Estimates, from a fitted model

For each compound: ML-estimated Debye temperature Θ_D [kelvins]; ML-estimated energy of formation [eV/atom]; ML-estimated bulk modulus K [GPa]
Ca0.9Mg0.1Cd2As2 260 -0.65 56
GeAsPd5 280 -0.46 158
Bi4La3Te3 [I-43d, No. 220] 190 -1.18 59
Ru2SrSi2 340 -0.70 87
NaNiPO4 560 -2.23 79
Pb2Sn5Tb 150 -0.30 51
La0.99Zr0.01 140 -0.03 27.1
BrFe2As2 260 -0.34 47.8
Co2MnSn0.45Sb0.55 370 -0.18 164
FeHfSb 290 -0.50 126
Gd0.9Tb0.1Fe3.96Al8 500 -0.38 118
PdGe4 310 -0.17 103
ScAgSe2 220 -1.24 61
Ta3RhS6 290 -1.14 102
Ti2BS 650 -1.25 164
MnAsOs 310 -0.16 164
Sn4Cu2O 210 -0.34 72
W0.25Nb0.75 290 -0.04 200
V5Ge2P 500 -0.60 180
Sn3Lu 180 -0.46 60
SrNa2I4 140 -1.67 15.6
SnBeAs2 [I-42d, No. 122] 350 -0.19 70
Pd2GaPr 220 -0.83 92
Cl0.8W0.2 160 -0.94 19.0
PdSn3La 210 -0.73 77
LuInTe3 150 -0.92 26.3
SrY2CuO5 450 -3.08 133
Ru2B 480 -0.15 322
Ir8Mo6Sr 340 -0.23 262
Mn3Ru3O2 390 -0.81 184
Zr2Ni0.9Fe0.1 230 -0.35 112
Cd2Sc 260 -0.32 72